Surrogate-model predictions

Within estimated r2SCAN+rVV10, iron(100) [Im-3m] with a SrTl(111) [Pm-3m] overlayer is found to have a work of separation per unit area of 1.92 J m-2.

Within estimated r2SCAN+rVV10, niobium nitride (10-10) [P-6m2] with a tin(110) [I4_1/amd] overlayer is found to have a work of separation per unit area of 1.09 J m-2.

Within estimated r2SCAN+rVV10, P-3m1 CaCd2As2(0001) on Fm-3m NaF(100) is found to have a work of separation per unit area of 0.34 J m-2.

silver(110) [Fm-3m] with a CoSn(10-10) [P6/mmm] overlayer was studied in estimated r2SCAN+rVV10, where its work of separation per unit area equals 2.55 J m-2.